Estimates for ideal, clean interfaces

CuS(0001) (P63/mmc)/Tm2O2S(0001) (P-3m1) stack | ML-r2SCAN+rVV10 (remark: this method failed a lab check: work of separation) | work of separation W_sep 1.46 J/m²
Tb(10-10) (P63/mmc)/LaCd(100) (Pm-3m) stack | ML-r2SCAN+rVV10 | work of separation W_sep 1.92 J/m²
MoB(001) (I41/amd)/W5Si3(100) (I4/mcm) stack | ML-r2SCAN+rVV10 | work of separation W_sep 3 J/m²
Cu(111) (Fm-3m)/RbNdO2(0001) (R-3m) stack | ML-r2SCAN+rVV10 (remark: this method failed a lab check: work of separation) | work of separation W_sep 0.48 J/m²
RhSi(111) (P213)/CrGeTe3(0001) (R-3) stack | ML-r2SCAN+rVV10 (remark: this method failed a lab check: work of separation) | work of separation W_sep 1.55 J/m²
Fe(110) (Im-3m)/PbZrO3(001) (Pbam) stack | ML-r2SCAN+rVV10 (remark: this method failed a lab check: work of separation) | work of separation W_sep 1.47 J/m²
Rh(001) on a V2C(111) substrate | ML-r2SCAN+rVV10 (remark: this method has passed no lab check, and failed one on pairs that react) | work of separation W_sep 5.06 J/m²
P-3m1 Ti2O(0001) on P-3m1 Ni2In3(0001) | ML-r2SCAN+rVV10 | work of separation W_sep 3.17 J/m²
Ti2GaN(0001) (P63/mmc)/ScGe(111) (Cmcm) stack | ML-r2SCAN+rVV10 | work of separation W_sep 3.34 J/m²
NaCl(110) (Fm-3m)/AgInO2(01-12) (R-3m) stack | ML-r2SCAN+rVV10 | work of separation W_sep 0.59 J/m²
Pnma SrRuO3(010) on P63/mmc Tc(0001) | ML-r2SCAN+rVV10 | work of separation W_sep 4.01 J/m²
NiAs(10-10) (P63/mmc)/GaAs(110) (F-43m) stack | ML-r2SCAN+rVV10 (remark: this method failed a lab check: work of separation) | work of separation W_sep 0.8 J/m²
P63mc MoN(10-10) on P4/mmm TiAl(001) | ML-r2SCAN+rVV10 | work of separation W_sep 5.49 J/m²
MoO2(101) (P42/mnm)/YNiSb(110) (F-43m) stack | ML-r2SCAN+rVV10 (remark: this method failed a lab check: work of separation) | work of separation W_sep 2.24 J/m²
AgScSe2(10-10) (P-3m1)/LaAsTe(001) (Pnma) stack | ML-r2SCAN+rVV10 | work of separation W_sep 0.71 J/m²
In2Si2O7(110) (C2/m)/CuGaSe2(101) (I-42d) stack | ML-r2SCAN+rVV10 | work of separation W_sep 0.62 J/m²
HoTl(111) (Pm-3m)/RuTe2(111) (Pa-3) stack | ML-r2SCAN+rVV10 (remark: this method failed a lab check: work of separation) | work of separation W_sep 2.62 J/m²
CoF2(110) (P42/mnm)/CdTe(110) (F-43m) stack | ML-r2SCAN+rVV10 | work of separation W_sep 0.68 J/m²
ZrS2(0001) (P-3m1)/Ge(111) (Fd-3m) stack | ML-r2SCAN+rVV10 | work of separation W_sep 0.62 J/m²
Hf3AlN(021) (Cmcm)/VN(100) (Fm-3m) stack | ML-r2SCAN+rVV10 | work of separation W_sep 3.51 J/m²
NiSb(10-10) (P63/mmc)/FeCo(110) (Pm-3m) stack | ML-r2SCAN+rVV10 | work of separation W_sep 2.27 J/m²
P63/mmc CrSb(0001) on Fm-3m Ag(100) | ML-r2SCAN+rVV10 | work of separation W_sep 1.46 J/m²
P42/mnm MgF2(101) on R-3 CaSnO3(0001) | ML-r2SCAN+rVV10 | work of separation W_sep 0.7 J/m²
Fm-3m Rh(100) on P6/mmm TiB2(0001) | ML-r2SCAN+rVV10 | work of separation W_sep 7.07 J/m²
Al(111) on a Ta-terminated tungsten carbide-structured TaN(0001) substrate | ML-r2SCAN+rVV10 (remark: this method has passed no lab check, and failed one on pairs that react) | work of separation W_sep 4.42 J/m²
Fm-3m TbAs(100) on I4/mmm TiH2(112) | ML-r2SCAN+rVV10 | work of separation W_sep 1.41 J/m²
Ta2N(0001) (P-31m)/CaI2(0001) (P-3m1) stack | ML-r2SCAN+rVV10 (remark: this method failed a lab check: work of separation) | work of separation W_sep 0.24 J/m²
I-4 Ni3P(110) on P4/mmm Ba2Nb5O9(001) | ML-r2SCAN+rVV10 | work of separation W_sep 1.48 J/m²
LaAlO3(100) (Pm-3m)/BiOF(001) (P4/nmm) stack | ML-r2SCAN+rVV10 | work of separation W_sep 1.81 J/m²
Ir(110) (Fm-3m)/VNi3(001) (I4/mmm) stack | ML-r2SCAN+rVV10 | work of separation W_sep 5.86 J/m²
Pt2Ge(10-10) (P-62m)/Nb3S4(10-10) (P63/m) stack | ML-r2SCAN+rVV10 | work of separation W_sep 1.94 J/m²
P63/mmc Ru(0001) on Fm-3m NaBr(100) | ML-r2SCAN+rVV10 (remark: this method failed a lab check: work of separation) | work of separation W_sep 0.54 J/m²